Surrogate-model predictions

- Cu(110) grown on Rh(110): surrogate r²SCAN+rVV10 work of separation 4.04 J/m²
- K(110) grown on ZrB12(111): surrogate r²SCAN+rVV10 work of separation 1.73 J/m²
- CdGeAs2(110) grown on rhombohedral MoS2(0001): surrogate r²SCAN+rVV10 work of separation 0.25 J/m²
- Ag3AsS4(010) grown on CaCd2P2(10-11): surrogate r²SCAN+rVV10 work of separation 0.58 J/m²
- interface between Mo(110) and LaPO4(001) (monazite type): surrogate r²SCAN+rVV10 (remark: this method failed a lab check: a work of adhesion's change between two substrates) work of separation 1.1 J/m²
- Os(10-10) grown on Y2C(10-14): surrogate r²SCAN+rVV10 work of separation 3.45 J/m²
- GeF2(101) grown on YCrO3(110): surrogate r²SCAN+rVV10 work of separation 1.22 J/m²
- Pm-3m LuPd(110) on P63/mmc Be(0001): surrogate r²SCAN+rVV10 work of separation 2.88 J/m²
- AlB2-type YSi2(10-11) grown on LaRu2(110): surrogate r²SCAN+rVV10 work of separation 3.52 J/m²
- I4/mcm CuAl2(101) on P6/mmm YSi2(10-10): surrogate r²SCAN+rVV10 work of separation 2.02 J/m²
- interface between Ga(010) and CeO2(111) (fluorite type): surrogate r²SCAN+rVV10 (remark: this method failed a lab check: a work of adhesion's change between two substrates) work of separation 1.62 J/m²
- Fm-3m La(111) on Fm-3m RbCl(100): surrogate r²SCAN+rVV10 (remark: this method failed a lab check: work of separation) work of separation 0.35 J/m²
- Cmcm TiSi2(010) on I4/mmm Gd2BiO2(001): surrogate r²SCAN+rVV10 work of separation 2.54 J/m²
- Pd3S(110) grown on ZrCoBi(110): surrogate r²SCAN+rVV10 (remark: this method failed a lab check: work of separation) work of separation 2.94 J/m²
- YH2(110) grown on Co2B(110): surrogate r²SCAN+rVV10 work of separation 3.27 J/m²
- P-3m1 BaMg2P2(0001) on F-43m AlSb(111)B: surrogate r²SCAN+rVV10 work of separation 1.13 J/m²